Predictions of a model fitted to DFT for real and hypothetical materials (not first-principles results):

[ML-DFT (r2SCAN)] Cs2Ac9Ir3C20 (111) surface (space group Ibca, orthorhombic): surface energy = 0.66 J m-2
[ML-DFT (r2SCAN)] Mg9Zn3Pt4Rh48 (space group P1, triclinic): free-carrier plasma frequency = 2.95 eV
[ML-DFT (r2SCAN)] Nd2O3 (space group Ia-3, cubic): average linear thermal expansion coefficient at 300 K = 6.9 ppm/°C
[ML-hybrid DFT (HSE06)] C2I2F4 (space group P21/c, monoclinic): estimated band-gap energy = 4.21 eV